Values estimated by a neural network for known or invented materials (not simulated directly):

Within ML-r²SCAN+U, Cu6HfO8 (I4/mmm) is found to have an estimated slope of E_g versus the natural logarithm of volume of -0.70 eV.
Within ML-r²SCAN+rVV10, V₇Sb₂Rh₇Se₁₇S₁₄ (Cm) is found to have an estimated slope of E_g versus the natural logarithm of volume of 1.56 eV.
Within ML-r²SCAN+U, Rb₂Sr₂Mn₃Sb₂Mo₄O₂₃ (P1̄) is found to have an estimated slope of E_g versus the natural logarithm of volume of 4.66 eV.
Within ML-r²SCAN, Sr₂Ru₇O₁₈ (P1̄) is found to have an estimated slope of E_g versus the natural logarithm of volume of 0.74 eV.
Within ML-r²SCAN, BeMoO₄ (beryllium molybdate) (P2/c) is found to have an estimated slope of E_g versus the natural logarithm of volume of -0.47 eV.
Within ML-r²SCAN, Rb₂KInF₆ (I4/m) is found to have an estimated slope of E_g versus the natural logarithm of volume of -3.43 eV.
Ta2Ir2InSb (I-42d) was studied in ML-r²SCAN, where its estimated slope of E_g versus the natural logarithm of volume equals 0.27 eV.
Within ML-r²SCAN+rVV10, Ca₄CdS₅ (I4) is found to have an estimated slope of E_g versus the natural logarithm of volume of 0.96 eV.
Ra₂CaSnSe₄ (P2/m) was studied in ML-r²SCAN+rVV10, where its estimated slope of E_g versus the natural logarithm of volume equals 2.95 eV.
Within ML-r²SCAN, RuSi₁₅B₈P₈ (C2) is found to have an estimated slope of E_g versus the natural logarithm of volume of 0.37 eV.
Within ML-r²SCAN+rVV10, C₈H₁₀Cl₄SnO₆S₂ (P1̄) is found to have an estimated slope of E_g versus the natural logarithm of volume of 0.64 eV.
Within ML-r²SCAN+rVV10, BaSrAuBi (F4̄3m) is found to have an estimated slope of E_g versus the natural logarithm of volume of 1.03 eV.
Ag₂GaSbTe₄ (I4̄) was studied in ML-r²SCAN+rVV10, where its estimated slope of E_g versus the natural logarithm of volume equals 1.59 eV.
Within ML-r²SCAN+rVV10, Ag₂GeTeSe₂ (Imm2) is found to have an estimated slope of E_g versus the natural logarithm of volume of -1.48 eV.
LiCu2P3N6 (P1) was studied in ML-r²SCAN, where its estimated slope of E_g versus the natural logarithm of volume equals -1.95 eV.
Within ML-r²SCAN, SrPt₂S₄ (Fdd2) is found to have an estimated slope of E_g versus the natural logarithm of volume of 0.40 eV.